Formula & Theory & Predicted first layer's gap [eV] \\
\hline
gallium antimonide–In₀.₁₂₅Al₀.₈₇₅As₀.₅Sb₀.₅ heterointerface, (001) orientation, at the in-plane lattice constant of GaSb & ML-HSE06 + SOC & 0.6 \\
GaAsP (50% P)–InAlP (37.5% In) heterointerface, (001) orientation, at the in-plane lattice constant of InP & ML-HSE06 + SOC & 0.9 \\